Approximate values: calculated results with some random noise added.

For P21/m V2O5(001) on C2/c SrSiO3(10-1), the approximate r2SCAN+rVV10 with HSE06 band edges band offset CBM(V2O5) − CBM(SrSiO3) is -5.04 eV.
Approximate hybrid DFT (HSE06) puts the binding energy for neutral pair from neutral constituents (positive = bound) for an indium–arsenic defect pair (In_Ga–As_N) in wurtzite gallium nitride (P63mc) at about -0.3 eV.
Approximate hybrid DFT (HSE06) binding energy for neutral pair from neutral constituents (positive = bound) for a nitrogen–germanium defect pair (N_i–Ge_Si) in diamond cubic silicon: about -0.1 eV.
The approximate hybrid DFT (HSE06) functional places the binding energy for Fermi energy at mid-gap (positive = bound) for F on O's site next to Na on Mg's site in MgO (Fm-3m) at 0.7 eV.
Turning to a phosphorus–boron defect pair (P_Si–B_Si) in zincblende Si0.5Ge0.5 (long-range-ordered alloy) (remark: B_Si–P_Si(0) can rearrange into a lower defect; B_Si(-1) can rearrange into a lower defect; P_Si(+1) can rearrange into a lower defect), the approximate hybrid DFT (HSE06) binding energy for neutral pair from neutral constituents (positive = bound) amounts to about 1.69 eV.
Here the mean segregation energy ΔE_seg per point defect for a Σ9(221) grain boundary in Ir with Si at interstitial site 1 is given by approximate LDA (VASP, on a learned potential's structure, mesh ang: 32) as about -1.07 eV.
With approximate DFT (r2SCAN), the trap level E_t − E_v (6+/4+) for a nitrogen–aluminum defect pair (N_O–Al_Si) in zircon-type hafnium silicate (remark: Al_Si–N_O(+6) has rearranged away from the named sites; Al_Si–N_O(+6) may not be converged; Al_Si–N_O(+4) has rearranged away from the named sites) is about -0.51 eV.
Entry for the ZrSeS/WTe2 vdW heterojunction (remark: unreliable, as it has next to no gap; this method failed a lab check: barrier for holes): approximate r2SCAN+rVV10 with HSE06 band edges band offset VBM(WTe2) − VBM(ZrSeS) = 0.74 eV.
According to approximate r2SCAN+rVV10, the unrelaxed W_sep for the VTe2/1L SnS2 contact equals about 0.16 J m-2.
The table lists the approximate hybrid DFT (HSE06) trap level E_t − E_v (0/-) for C on O's site next to Fe on Ga's site in beta-Ga2O3 (C2/m) as about 3.5 eV.
For a Σ5(210) grain boundary in Ir with Cl for its roomy atom, approximate HSE06 (Ansatz, on a learned potential's structure, coarse mesh) gives the mean segregation energy ΔE_seg per point defect as -2.1 eV.
The value we adopt for the approximate DFT (r2SCAN) vacancy–solute binding energy (positive values indicate attraction) of vacancy-mediated zinc diffusion on the tantalum sublattice in bcc tantalum is about 0.4 eV.
For Al in place of Ge or Si at the interface of Ge on Si(001) (1.69×10¹⁴ per cm²), approximate hybrid DFT (HSE06) gives the impurity energy in bulk germanium relative to bulk silicon as about -0.7 eV.
The value we adopt for the approximate r2SCAN+rVV10 with HSE06 band edges band offset VBM(TlInSe2) − VBM(Mg3Sb2) of α-Mg3Sb2(10-11) covered by tetragonal TlInSe2(100) is -1.5 eV.
The predicted band offset VBM(PbSnO3) − VBM(LaScO3) for PbSnO3/LaScO3 on LaScO3(001), using approximate dielectric-dependent hybrid with spin–orbit coupling, is 0.65 eV.
